Values estimated by a neural network for real and hypothetical materials (not first-principles results).

With ML-HSE06 + SOC, we obtain for the AlxGa1−xP (x = 0.6875)/Al0.1875Ga0.8125P0.875Sb0.125 heterojunction, (110) orientation, at the in-plane lattice constant of GaP (remark: this method failed a lab check) a ΔE_c (Al0.1875Ga0.8125P0.875Sb0.125 relative to Al0.6875Ga0.3125P) of 0.14 eV.

Calculations on Al0.3125Ga0.6875As/In0.5625Al0.125Ga0.3125As0.25Sb0.75 on In0.5Al0.5As(001) with ML-HSE06 + SOC (remark: this method failed a lab check) yield a ΔE_c (In0.5625Al0.125Ga0.3125As0.25Sb0.75 relative to Al0.3125Ga0.6875As) of 0.05 eV.

With ML-HSE06 + SOC, we obtain for the InxGa1−xAs (x = 0.3125)/Al0.625Ga0.375P0.0625Sb0.9375 heterojunction, (110) orientation, at the in-plane lattice constant of GaSb (remark: this method failed a lab check) a ΔE_c (Al0.625Ga0.375P0.0625Sb0.9375 relative to In0.3125Ga0.6875As) of 1.47 eV.

Calculations on the In0.5Al0.0625Ga0.4375As/GaP heterojunction, (001) orientation, at the in-plane lattice constant of AlP0.875Sb0.125 with ML-HSE06 + SOC (remark: this method failed a lab check) yield a ΔE_c (GaP relative to In0.5Al0.0625Ga0.4375As) of 0.33 eV.

With ML-HSE06 + SOC, we obtain for the ZnxCd1−xSe (x = 0.6875)/GaAs1−xSbx (x = 0.5625) heterojunction, (001) orientation, at the in-plane lattice constant of Zn0.75Cd0.25Se (remark: this method failed a lab check) a ΔE_c (GaAs0.4375Sb0.5625 relative to Zn0.6875Cd0.3125Se) of 0.28 eV.

Calculations on the Ge/Al0.0625Ga0.9375As0.75Sb0.25 heterojunction, (001) orientation, at the in-plane lattice constant of GaAs with ML-HSE06 + SOC (remark: this method failed a lab check) yield a ΔE_c (Al0.0625Ga0.9375As0.75Sb0.25 relative to Ge) of 0.06 eV.

With ML-HSE06 + SOC, we obtain for the InxGa1−xSb (x = 0.4375)/InxAl1−xAs (x = 0.8125) heterojunction, (001) orientation, at the in-plane lattice constant of InP (remark: this method failed a lab check) a ΔE_c (In0.8125Al0.1875As relative to In0.4375Ga0.5625Sb) of -0.54 eV.

Calculations on the InxGa1−xAs (x = 0.125)/ZnS1−xTex (x = 0.4375) heterojunction, (001) orientation, at the in-plane lattice constant of GaAs with ML-HSE06 + SOC (remark: this method failed a lab check) yield a ΔE_c (ZnS0.5625Te0.4375 relative to In0.125Ga0.875As) of 0.57 eV.